ML estimates for possibly hypothetical materials

amorphous HfAlLaTaOx (Hf:Al:La:Ta = 48:26:22:4); ML-r2SCAN+rVV10 (remark: a learned potential made the glass); density ρ 7.32 g/cm^3
amorphous Ge–Se–S (50 at.% Ge, 38 at.% Se and 12 at.% S); ML-r2SCAN+rVV10 (remark: a learned potential made the glass); density ρ 4.52 g/cm^3
amorphous germanium silicon hafnium oxide (Ge0.73Si0.15Hf0.12O2); ML-r2SCAN+rVV10 (remark: a learned potential made the glass); density ρ 4.02 g/cm^3
amorphous Zr71Ba16Al13 oxide; ML-r2SCAN+rVV10 (remark: a learned potential made the glass); density ρ 5.16 g/cm^3